Estimated by a model fitted to DFT

monoclinic SrBi<sub>2</sub>O<sub>4</sub> (100)/SiC (100) [F-43m]
functional: ML-r2SCAN+rVV10
W<sub>sep</sub>: 1.5 J/m^2

C15 YRh<sub>2</sub> (100)/hcp Os (10-11)
functional: ML-r2SCAN+rVV10
W<sub>sep</sub>: 4.6 J/m^2

Fm-3m LaSe(100) on P-3m1 SrZn2As2(0001)
functional: ML-r2SCAN+rVV10
remark: this method failed a lab check: work of separation
W<sub>sep</sub>: 0.9 J/m^2

I41/amd Mo2N(101) on Pbcn W2C(010)
functional: ML-r2SCAN+rVV10
W<sub>sep</sub>: 5.5 J/m^2

C15 LuIr<sub>2</sub> (100)/tetragonal Si<sub>3</sub>Ge (110) [diamond structure (100)]
functional: ML-r2SCAN+rVV10
remark: this method failed a lab check: work of separation
W<sub>sep</sub>: 4.7 J/m^2

Im-3m V(100) on P4/mmm NbRu(101)
functional: ML-r2SCAN+rVV10
W<sub>sep</sub>: 4.5 J/m^2

L12 NbRh<sub>3</sub> (100)/loellingite FeAs<sub>2</sub> (101)
functional: ML-r2SCAN+rVV10
remark: this method failed a lab check: work of separation
W<sub>sep</sub>: 3.7 J/m^2

β-Ta<sub>2</sub>N (11-2-1)/hexagonal La<sub>10</sub>Si<sub>8</sub>O<sub>3</sub> (10-10)
functional: ML-r2SCAN+rVV10
W<sub>sep</sub>: 2.5 J/m^2

cubic Laves phase ZrW<sub>2</sub> (111)/orthorhombic Rb<sub>2</sub>P<sub>3</sub> (001)
functional: ML-r2SCAN+rVV10
remark: this method failed a lab check: work of separation
W<sub>sep</sub>: 0.7 J/m^2

trigonal CaZn<sub>2</sub>P<sub>2</sub> (10-11)/cubic BaO (100)
functional: ML-r2SCAN+rVV10
W<sub>sep</sub>: 1 J/m^2

β-Ta<sub>2</sub>N (10-10)/monoclinic HfSe<sub>3</sub> (001)
functional: ML-r2SCAN+rVV10
remark: this method failed a lab check: work of separation
W<sub>sep</sub>: 2 J/m^2

Fm-3m Pt(100) on P-43m Cu3TaTe4(100)
functional: ML-r2SCAN+rVV10
remark: this method failed a lab check: work of separation
W<sub>sep</sub>: 1.8 J/m^2